However they are worded, all statements below give machine-learned estimates of the named method's results, not calculations or measurements. Some random noise has been added.

With surrogate HSE, the binding energy (positive if they attract) (between neutral defects) for the antimony-fluorine pair (Sb_Ge–Fᵢ) in zinc blende Si₀.₅Ge₀.₅ (chemically ordered alloy) is about 1.51 eV.
Next is the H interstitial held at the dopant-decorated vacancy Sb3V in diamond cubic Si (Fd-3m, #227), where surrogate HSE puts the trapping energy (energy released when the neutral cluster binds one more neutral interstitial) at about 2.58 eV.
With exchange and correlation described by surrogate HSE, the trapping energy (energy released when the neutral cluster binds one more neutral interstitial) for the N_i defect trapped by the AsV complex in diamond-cubic Ge (Fd-3m) is 2.84 eV.
If surrogate HSE is used for a pair made of Ni at an interstitial site and vanadium incorporated on the Si sublattice in zinc-blende Si0.5Ge0.5 (chemically ordered alloy), the resulting binding energy for neutral defects (isolated defects minus complex) is 1.15 eV.
For the Co–Cd complex (CoSi–CdGe) in zinc-blende GeSi (compositionally ordered alloy), we find the surrogate HSE binding energy for neutral pair from neutral constituents (energy cost of separating the pair) to be about 0.5 eV.
Note that the surrogate HSE binding energy (positive if they attract) (between neutral defects) for the S-Sb pair (S_i–Sb_Si) in silicon is about 0.5 eV.
Applied to an interstitial Sc atom attached to a complex of one vacancy and three As on adjoining lattice sites in silicon (remark: all defects neutral), surrogate HSE gives the interstitial-to-cluster binding energy as 2.7 eV.
The predicted binding energy E$_{b}$ (positive if bound) for neutral defects for a complex of an interstitial gold atom and substitutional selenium in Si (elemental silicon), using surrogate HSE, is about 1.1 eV.
